ML estimates for real and hypothetical materials (not calculations).

When amorphous Nb77Ti14Sc9 oxide is calculated with ML-r²SCAN (remark: a learned potential made the glass), the static dielectric constant is 24.1.
When amorphous Al0.45Hf0.29La0.14Nb0.12O1.77 is calculated with ML-r²SCAN (remark: a learned potential made the glass), the static dielectric constant is 16.0.
We ran ML-r²SCAN on amorphous Se–S (75 at.% Se and 25 at.% S) (remark: a learned potential made the glass) and found that its static dielectric constant is 6.94.
When amorphous Ta64Nb25Ge11 oxide is calculated with ML-r²SCAN (remark: a learned potential made the glass), the static dielectric constant is 18.2.